Estimates for ideal, clean interfaces

When R-3m PtCoO2(01-12) on P6222 CrSi2(10-10) is calculated with surrogate r²SCAN+rVV10 (remark: this method failed a lab check: work of separation), the work of separation per unit area is 2.85 J/m2.

We ran surrogate r²SCAN+rVV10 on the MgCu2-type YNi₂(111)/hexagonal AuSn(0001) interface and found that its work of separation per unit area is 3.53 J/m2.

When the face-centered cubic Pt(100)/rhombohedral Sr₃P₂O₈(0001) interface is calculated with surrogate r²SCAN+rVV10 (remark: this method failed a lab check: work of separation), the work of separation per unit area is 0.65 J/m2.

We ran surrogate r²SCAN+rVV10 on P6/mmm NbB2(0001) on P-3m1 TiTe2(0001) and found that its work of separation per unit area is 1.96 J/m2.

We ran surrogate r²SCAN+rVV10 on the tetragonal XeF₂(101)/cubic CaSe(100) interface and found that its work of separation per unit area is 0.64 J/m2.

When the tetragonal Ti₂N(110)/rhombohedral BaSnF₆(11-20) interface is calculated with surrogate r²SCAN+rVV10 (remark: this method failed a lab check: work of separation), the work of separation per unit area is 3.11 J/m2.

When the rutile-type IrO₂(101)/tetragonal Bi₂O₂Se(112) interface is calculated with surrogate r²SCAN+rVV10 (remark: this method failed a lab check: work of separation), the work of separation per unit area is 0.84 J/m2.

When the orthorhombic IrSi(011)/rhombohedral NaN₃(01-12) interface is calculated with surrogate r²SCAN+rVV10 (remark: this method failed a lab check: work of separation), the work of separation per unit area is 0.89 J/m2.

We ran surrogate r²SCAN+rVV10 on the monoclinic HfZrO₄(102) [ferroelectric hafnia (210)]/HfO₂(011) [Pbca] interface and found that its work of separation per unit area is 3.53 J/m2.

When the rutile-type RuO₂(100)/hexagonal Pt₂Ge(11-21) interface is calculated with surrogate r²SCAN+rVV10, the work of separation per unit area is 1.55 J/m2.

When the orthorhombic Mo₂C(111)/rhombohedral BaNiF₆(10-10) interface is calculated with surrogate r²SCAN+rVV10 (remark: this method failed a lab check: work of separation), the work of separation per unit area is 2.78 J/m2.

We ran surrogate r²SCAN+rVV10 on the cubic LaRh₂(100)/cubic ScAs(100) interface and found that its work of separation per unit area is 2.44 J/m2.